Output of a DFT surrogate for real and hypothetical materials.

According to ML-r²SCAN+U, trigonal Ba₃NiTi₂O₉ (space group P3̄m1) has a lattice vibrational free energy at 600 K of -69 meV atom⁻¹.

According to ML-r2SCAN, BaAg2VS4 (space group I222) has a lattice vibrational free energy at 600 K of -188 meV atom⁻¹.

According to ML-r2SCAN, tetragonal Al₂Ir₅ZnB₂ (space group P4/mbm) has a lattice vibrational free energy at 600 K of -107 meV atom⁻¹.

At the ML-r²SCAN+rVV10 level, monoclinic KBeInCl₄ (space group P2₁/m) shows a lattice vibrational free energy at 600 K of -186 meV atom⁻¹.

According to ML-r2SCAN, orthorhombic Y₂ThS₅ (space group Pnma) has a lattice vibrational free energy at 600 K of -135 meV atom⁻¹.

According to ML-r2SCAN, trigonal Zr₂GeC (space group P312) has a lattice vibrational free energy at 600 K of -96 meV atom⁻¹.

At the ML-r2SCAN level, In2SiO5 (space group P21/c) shows a lattice vibrational free energy at 600 K of -30 meV atom⁻¹.

At the ML-r²SCAN+U level, Li8CeW3I12Cl4 (space group P1) shows a lattice vibrational free energy at 600 K of -208 meV atom⁻¹.

According to ML-r2SCAN, Al2TeO6 (space group Pnnm) has a lattice vibrational free energy at 600 K of 12 meV atom⁻¹.

According to ML-r2SCAN, rhombohedral BaAl₂Sb₂O₇ (space group R32) has a lattice vibrational free energy at 600 K of -62 meV atom⁻¹.

According to ML-r2SCAN, trigonal CaPtTeO₆ (space group P312) has a lattice vibrational free energy at 600 K of -31 meV atom⁻¹.

According to ML-r2SCAN, hexagonal Dy₃FeBS₇ (space group P6₃) has a lattice vibrational free energy at 600 K of -120 meV atom⁻¹.

At the ML-r2SCAN level, monoclinic Sc₂VAg₃Te₇ (space group C2/c) shows a lattice vibrational free energy at 600 K of -230 meV atom⁻¹.

At the ML-r²SCAN+U level, monoclinic BaMn(AsO₄)₂ (space group C2/m) shows a lattice vibrational free energy at 600 K of -40 meV atom⁻¹.

At the ML-r²SCAN+rVV10 level, orthorhombic PbF₂ (space group Pnma) shows a lattice vibrational free energy at 600 K of -173 meV atom⁻¹.

At the ML-r²SCAN+U level, trigonal CrSbO₄ (space group P312) shows a lattice vibrational free energy at 600 K of -8 meV atom⁻¹.

According to ML-r2SCAN, monoclinic MgAl (space group C2/m) has a lattice vibrational free energy at 600 K of -121 meV atom⁻¹.

At the ML-r²SCAN+rVV10 level, tetragonal LiCd₂GaS₄ (space group I4̄2m) shows a lattice vibrational free energy at 600 K of -133 meV atom⁻¹.

At the ML-r²SCAN+U level, Ba3Ca2FeF12 (space group P4/nmm) shows a lattice vibrational free energy at 600 K of -123 meV atom⁻¹.

At the ML-r2SCAN level, Hf2RuN4 (space group Cmcm) shows a lattice vibrational free energy at 600 K of -47 meV atom⁻¹.

According to ML-r²SCAN+U, monoclinic Nb₉MoO₂₅ (space group C2) has a lattice vibrational free energy at 600 K of -43 meV atom⁻¹.

At the ML-r²SCAN+rVV10 level, trigonal SrAg₂S₂ (space group P3̄m1) shows a lattice vibrational free energy at 600 K of -203 meV atom⁻¹.

According to ML-r2SCAN, orthorhombic Cu₂CdGeSe₂S₂ (space group Fmm2) has a lattice vibrational free energy at 600 K of -168 meV atom⁻¹.

At the ML-r²SCAN+rVV10 level, AlPSe3S (space group P1) shows a lattice vibrational free energy at 600 K of -133 meV atom⁻¹.

According to ML-r²SCAN+rVV10, tetragonal GeBi₄S₇ (space group I4̄) has a lattice vibrational free energy at 600 K of -195 meV atom⁻¹.

According to ML-r2SCAN, tetragonal ZrAuGe (space group P4̄) has a lattice vibrational free energy at 600 K of -188 meV atom⁻¹.

According to ML-r²SCAN+rVV10, rhombohedral MgCl₂ (space group R3̄m) has a lattice vibrational free energy at 600 K of -124 meV atom⁻¹.

According to ML-r2SCAN, tetragonal CoSe (space group P4₂/mmc) has a lattice vibrational free energy at 600 K of -159 meV atom⁻¹.

At the ML-r2SCAN level, monoclinic K₃AlGe₂O₇ (space group C2/c) shows a lattice vibrational free energy at 600 K of -66 meV atom⁻¹.

At the ML-r2SCAN level, rhombohedral Mn₂AlBi₃Se₈ (space group R3̄m) shows a lattice vibrational free energy at 600 K of -210 meV atom⁻¹.

At the ML-r²SCAN+rVV10 level, TbScH4I2 (space group I4mm) shows a lattice vibrational free energy at 600 K of -16 meV atom⁻¹.

At the ML-r2SCAN level, beta-MgSO₄ shows a lattice vibrational free energy at 600 K of 6 meV atom⁻¹.